Estimates for ideal, clean interfaces

{"formula": "MoP(0001)/Cr2AlC(10-10) interface", "xc": "estimated r²SCAN+rVV10", "ideal work of separation (W_sep) [J/m²]": 3.2}
{"formula": "Si(111)/ZrSe2(0001) interface", "xc": "estimated r²SCAN+rVV10", "ideal work of separation (W_sep) [J/m²]": 1.3}
{"formula": "Rh(111)/Ti5Se4(100) interface", "xc": "estimated r²SCAN+rVV10", "ideal work of separation (W_sep) [J/m²]": 2.4}
{"formula": "RbHoO2(10-14)/tetragonal HfO2(100) interface", "xc": "estimated r²SCAN+rVV10", "ideal work of separation (W_sep) [J/m²]": 1.7}
{"formula": "ThS2(100)/La2O2Te(103) interface", "xc": "estimated r²SCAN+rVV10", "ideal work of separation (W_sep) [J/m²]": 0.9}
{"formula": "ZnCN2(110)/HgF2(110) interface", "xc": "estimated r²SCAN+rVV10", "ideal work of separation (W_sep) [J/m²]": 0.9}
{"formula": "Pm-3m SmRh(111) on P-3m1 MgCl2(0001)", "xc": "estimated r²SCAN+rVV10", "remark": "this method failed a lab check: work of separation", "ideal work of separation (W_sep) [J/m²]": 0.5}
{"formula": "BaPbO3(121)/CsAu(110) interface", "xc": "estimated r²SCAN+rVV10", "ideal work of separation (W_sep) [J/m²]": 0.8}
{"formula": "Fm-3m Au(110) on I4/m Ba2CaWO6(110)", "xc": "estimated r²SCAN+rVV10", "remark": "this method failed a lab check: work of separation", "ideal work of separation (W_sep) [J/m²]": 1.1}
{"formula": "MgPd(110)/orthorhombic BaTiO3(100) interface", "xc": "estimated r²SCAN+rVV10", "remark": "this method failed a lab check: work of separation", "ideal work of separation (W_sep) [J/m²]": 1.3}
{"formula": "Pmmn CuTe(001) on Fm-3m MgSe(100)", "xc": "estimated r²SCAN+rVV10", "remark": "this method failed a lab check: work of separation", "ideal work of separation (W_sep) [J/m²]": 0.3}
{"formula": "Ti2O(01-11)/Ru(0001) interface", "xc": "estimated r²SCAN+rVV10", "ideal work of separation (W_sep) [J/m²]": 4.5}
{"formula": "PrMg2(100)/FePt(001) interface", "xc": "estimated r²SCAN+rVV10", "ideal work of separation (W_sep) [J/m²]": 3.9}
{"formula": "PtCoO2(0001)/CuBS2(103) interface", "xc": "estimated r²SCAN+rVV10", "remark": "this method failed a lab check: work of separation", "ideal work of separation (W_sep) [J/m²]": 3.3}
{"formula": "Mo3Si(100)/Ca2Si(001) interface", "xc": "estimated r²SCAN+rVV10", "remark": "this method failed a lab check: work of separation", "ideal work of separation (W_sep) [J/m²]": 2.3}
{"formula": "P6/mmm LaGa2(10-12) on Im-3m Na(110)", "xc": "estimated r²SCAN+rVV10", "ideal work of separation (W_sep) [J/m²]": 1.2}